Machine-learning estimates, not calculations

We ran ML-estimated r2SCAN+rVV10 on the zinc aluminate (001) (spinel structure)/barium(110) interface (remark: this method failed a lab check: a work of adhesion's change between two substrates) and found that its interfacial cleavage energy is 1.5 J/m2. We ran ML-estimated r2SCAN+rVV10 on Hf5Si3(0001) [P6_3/mcm] with a Pt2Te3(0001) [R-3m] overlayer and found that its work of separation (WoS) is 2.1 J/m2. When P-3m1 Sb2Te(0001) on P3121 Se(10-10) is calculated with ML-estimated r2SCAN+rVV10 (remark: this method failed a lab check: work of separation), the work of separation (WoS) is 0.3 J/m2. When titanium monosilicide (001) [Pnma] with a rhodium(100) [Fm-3m] overlayer is calculated with ML-estimated r2SCAN+rVV10, the work of separation (WoS) is 4.8 J/m2. We ran ML-estimated r2SCAN+rVV10 on the hafnium oxide (210) (polar orthorhombic hafnia structure)/lanthanum(111) interface (remark: this method failed a lab check: a work of adhesion's change between two substrates) and found that its interfacial cleavage energy is 1.8 J/m2. When barium oxide (100) [Fm-3m] with a trinickel diselenide (10-11) [R32] overlayer is calculated with ML-estimated r2SCAN+rVV10 (remark: this method failed a lab check: work of separation), the work of separation (WoS) is 0.5 J/m2. When Cu3Au(111) [Pm-3m] with an AuSn4(010) [Ccce] overlayer is calculated with ML-estimated r2SCAN+rVV10, the work of separation (WoS) is 1.8 J/m2. We ran ML-estimated r2SCAN+rVV10 on I4/mmm Pt2Si(101) on Pnma SrIn2O4(001) (remark: this method failed a lab check: work of separation) and found that its work of separation (WoS) is 1.5 J/m2. We ran ML-estimated r2SCAN+rVV10 on palladium silicide (0001) [P-62m] with a palladium monotelluride (10-10) [P6_3/mmc] overlayer and found that its work of separation (WoS) is 1.8 J/m2. We ran ML-estimated r2SCAN+rVV10 on gallium germanium telluride (0001) [R-3m] with a lithium phosphide (0001) [P6_3/mmc] overlayer and found that its work of separation (WoS) is 0.4 J/m2. When NaTlO2(10-14) [R-3m] with a tantalum(110) [Im-3m] overlayer is calculated with ML-estimated r2SCAN+rVV10 (remark: this method failed a lab check: work of separation), the work of separation (WoS) is 4.4 J/m2. We ran ML-estimated r2SCAN+rVV10 on aluminum carbide (0001) [R-3m] with a LaGa2(10-11) [P6/mmm] overlayer (remark: this method failed a lab check: work of separation) and found that its work of separation (WoS) is 1.2 J/m2. When TiRe(111) [Pm-3m] with an yttrium disilicide (001) [I4_1/amd] overlayer is calculated with ML-estimated r2SCAN+rVV10, the work of separation (WoS) is 5.4 J/m2. When Pnma MoO3(100) on F-43m HfPdSn(110) is calculated with ML-estimated r2SCAN+rVV10, the work of separation (WoS) is 2.1 J/m2. When carbon(0001) [P6_3/mmc] with an yttrium phosphide (100) [Fm-3m] overlayer is calculated with ML-estimated r2SCAN+rVV10, the work of separation (WoS) is 0.4 J/m2. We ran ML-estimated r2SCAN+rVV10 on RuAl2(001) [Fddd] with a cadmium sulfide (110) [F-43m] overlayer and found that its work of separation (WoS) is 1.3 J/m2. We ran ML-estimated r2SCAN+rVV10 on P63/mmc Ti2InN(0001) on P42/mnm TaO2(110) and found that its work of separation (WoS) is 3.5 J/m2. When Pnnm CuSe2(010) on R-3m RbLuSe2(10-14) is calculated with ML-estimated r2SCAN+rVV10 (remark: this method failed a lab check: work of separation), the work of separation (WoS) is 0.4 J/m2. When Bi2GeTe4(0001) [R-3m] with a niobium digermanide (0001) [P6_222] overlayer is calculated with ML-estimated r2SCAN+rVV10 (remark: this method failed a lab check: work of separation), the work of separation (WoS) is 1 J/m2. We ran ML-estimated r2SCAN+rVV10 on R-3m PdCoO2(01-15) on P63/mmc Hf(10-11) and found that its work of separation (WoS) is 5 J/m2. When tin(100) [I4_1/amd] with a carbon(0001) [P6_3/mmc] overlayer is calculated with ML-estimated r2SCAN+rVV10, the work of separation (WoS) is 0.3 J/m2. We ran ML-estimated r2SCAN+rVV10 on Ag(001) on Si-ended Ti3SiC2(0001) (312 MAX structure) (remark: this method has passed no lab check, and failed one on pairs that react) and found that its interfacial cleavage energy is 2.3 J/m2. When lanthanum niobate (010) [C2/c] with a Nb3B4(001) [Immm] overlayer is calculated with ML-estimated r2SCAN+rVV10 (remark: this method failed a lab check: work of separation), the work of separation (WoS) is 1.6 J/m2. When V2GaC(0001) [P6_3/mmc] with a LiGa(100) [Fd-3m] overlayer is calculated with ML-estimated r2SCAN+rVV10, the work of separation (WoS) is 2.9 J/m2. We ran ML-estimated r2SCAN+rVV10 on Fm-3m NbN(100) on P42/mnm NiF2(100) (remark: this method failed a lab check: work of separation) and found that its work of separation (WoS) is 1.3 J/m2. We ran ML-estimated r2SCAN+rVV10 on vanadium dihydride (111) [Fm-3m] with a Ti3O(0001) [P-31c] overlayer and found that its work of separation (WoS) is 4.2 J/m2. We ran ML-estimated r2SCAN+rVV10 on Fm-3m Rh(111) on Pbam Ru5Si3(110) and found that its work of separation (WoS) is 4.5 J/m2. We ran ML-estimated r2SCAN+rVV10 on SrMg2Bi2(0001) [P-3m1] with a TbMg(110) [Pm-3m] overlayer (remark: this method failed a lab check: work of separation) and found that its work of separation (WoS) is 1.1 J/m2. When Pnma TiSi(210) on Pbca HfO2(010) is calculated with ML-estimated r2SCAN+rVV10 (remark: this method failed a lab check: work of separation), the work of separation (WoS) is 1.9 J/m2. When holmium monotelluride (100) [Fm-3m] with a NbPd3(001) [I4/mmm] overlayer is calculated with ML-estimated r2SCAN+rVV10, the work of separation (WoS) is 2.5 J/m2. When SrGd2O4(001) [Pnma] with a NiSi3P4(100) [I-42m] overlayer is calculated with ML-estimated r2SCAN+rVV10, the work of separation (WoS) is 0.7 J/m2. We ran ML-estimated r2SCAN+rVV10 on Nb2Se3(10-1) [P2_1/m] with a Mo3Te4(10-11) [R-3] overlayer and found that its work of separation (WoS) is 0.4 J/m2.